Q: What does ML-r2SCAN meta-GGA give for Fe₄HgSb₂Te₂ [Cm]?
A: The absolute DOS spin polarization at E_F is 1.0 %.

Task: estimate the ML-r2SCAN meta-GGA result for Ba₉Yb₄Tm₃Ag₂₀ intermetallic [P4/mmm].
Answer: unscreened intraband plasma energy 2.83 eV

Task: estimate the ML-r2SCAN meta-GGA result for Ba₂Sr₂Ti₂NiW₂O₁₉ [F222].
Answer: magnetization M 0.000 μ_B/atom

Task: estimate the ML-r2SCAN meta-GGA result for NaYRuCl₆ (sodium yttrium ruthenium chloride) [F4̄3m].
Answer: max. phonon frequency 324 cm-1

Q: What does ML-r2SCAN+rVV10 give for Te₂S [R3m]?
A: The width of the widest forbidden frequency range between phonon bands is 17 cm-1.

Q: What does ML-r2SCAN meta-GGA give for PbSiWO₆ [P3̄1c]?
A: The electron effective mass m_n* (density of states) is 1.59 m_e.

Task: estimate the ML-r2SCAN meta-GGA result for Sr₃RhSn₃ intermetallic [C2/m].
Answer: root-mean-square Fermi velocity 3.91 ×10⁵ m/s

Q: What does ML-r2SCAN with HSE06 band edges give for a substitutional N impurity at the O site (NO) in BaFeAtO₆ [P312] (optimal growth conditions for forming the defect) (remark: further charges may be stable)?
A: The formation energy E_f of the defect with charge -1 for a Fermi level at the top of the valence band is 6.98 eV.

Task: estimate the ML-r2SCAN+U result for CaSr₅O₇ (calcium strontium oxide) [Cmcm].
Answer: mean atomic volume 16.4 Å³/atom

Q: What does ML-r2SCAN meta-GGA give for Y₂Rh₆GeB [Fm3̄m]?
A: The absorptance averaged over the solar spectrum in the opaque limit is 46.1 %.

Task: estimate the ML-r2SCAN meta-GGA result for Pt₅SiSb [P6̄m2].
Answer: elastic tensor component C13 165 GPa

Q: What does ML-r2SCAN meta-GGA give for Pt₂Ge₅ (platinum germanide) [C2/c]?
A: The electrical resistivity times electron mean free path (ρ·λ) for transport along the best axis is 19.5 ×10⁻¹⁶ Ω m².